# A fitted model's guesses for materials that may not exist (not simulated directly)

formula	space group	case	theory	remark	result
amorphous Sb24S16Ge7Se53	-	-	ML-r2SCAN+rVV10	a learned potential made the glass	E-modulus 17.2 GPa
amorphous W41Pt41Ir18 (at.%)	-	-	ML-r2SCAN	a learned potential made the glass; the modulus is about 15% above a fully relaxed glass's	E-modulus 184 GPa
Pnma GeS(100) on R-3m KLaO2(0001)	-	-	ML-r2SCAN+rVV10 with HSE06 band edges	-	valence band step from KLaO2 to GeS -0.77 eV
amorphous Si0.68Ta0.27Sr0.05O1.222N0.575	-	-	an ML model of a learned potential	-	density 4.20 g/cm^3
In3AlAs4	P-43m	C on As's site	ML-HSE06	further charges may be stable	ε(0/-) − E_v 0.04 eV
monolayer arsenene on TiTe2	-	-	ML-r2SCAN+rVV10	-	work of adhesion W_adh for rigid separation 0.25 J/m²
Sc0.8Nb0.2O1.7/4H-SiC interface	-	-	ML-r2SCAN with hybrid band edges	a learned potential made the glass; this method failed a lab check	CBO (Sc0.8Nb0.2O1.7 minus 4H-SiC) 0.11 eV
LiSrAsO4	P6_3	-	ML-r2SCAN	without LO-TO splitting	top zone-centre optical mode 891 cm⁻¹
WIr/gallium nitride (10-10) interface	-	-	ML-r2SCAN with HSE06 band edges	this method failed a lab check	φ_Bn 1.13 eV
Sr2YNi2GaO7	Ima2	-	ML-r2SCANh	-	estimated band-gap energy 2.44 eV
Y2TaS5 (100) surface	Pnnm	-	ML-r2SCAN+rVV10	-	specific surface energy 0.84 J/m²
Ge0.5625Si0.4375/Al0.125Ga0.875P0.8125Sb0.1875 heterojunction, pseudomorphic on Ge(110)	-	-	ML-HSE06 + SOC	this method failed a lab check	conduction band step from Si0.4375Ge0.5625 to Al0.125Ga0.875P0.8125Sb0.1875 0.35 eV
C11H15FSe2O5	C2	-	ML-r2SCAN+rVV10	-	electron effective mass m* 5.6 m0
amorphous Si0.72Ba0.17Zr0.11O1.286N0.363	-	-	ML-r2SCAN+rVV10	a learned potential made the glass	density 3.46 g/cm^3
Si0.6B0.4O1.8/germanium interface	-	-	ML-r2SCAN with hybrid band edges	a learned potential made the glass; this method failed a lab check	CBO (Si0.6B0.4O1.8 minus Ge) 4.71 eV
MgGeSbAs	P-42c	-	ML-r2SCAN	-	compression modulus 49.7 GPa
Ba2AgC (10-14) surface	R-3m	-	an ML model of the study of adsorption in HSE06+D4 (starting from r2SCAN+rVV10's structures)	-	O* adsorption energy ΔE_ads (hybrid DFT, HSE06+D4) -1.60 eV
MgIr2/germanium (111) interface	-	-	ML-r2SCAN with HSE06 band edges	this method failed a lab check	φ_Bn 0.62 eV
YNa2OBi2	P3m1	-	ML-r2SCAN	-	shear modulus μ 15.7 GPa
Hf3VC3N	I4_132	-	ML-r2SCAN+rVV10	-	compression modulus 254 GPa
Lu5AlS9	P-1	sulfur-on-aluminum antisite (S_Al)	ML-r2SCAN with HSE06 band edges	further charges may be stable	ε(0/-) − E_v 1.36 eV
amorphous Ga6Ge16Sb37Se41 (at.%)	-	-	ML-r2SCAN+D3	a learned potential made the glass	E_form -0.13 eV/atom
Fe2WO6	P-31m	-	ML-r2SCAN	-	electronic dielectric constant 7.90
BaB2Se4	Cc	N on Se's site	ML-HSE06	further charges may be stable	ε(0/-) − E_v 0.79 eV